Estimates from a network trained on simulations for real and hypothetical materials:

monoclinic P16H13ClCo2S [C2/c] was studied in ML-r²SCAN+rVV10, where its estimated minimum direct energy gap equals 1.78 eV. CaZnTi2O6 [C2/c] was studied in ML-HSE06 hybrid DFT, where its estimated minimum direct energy gap equals 5.24 eV.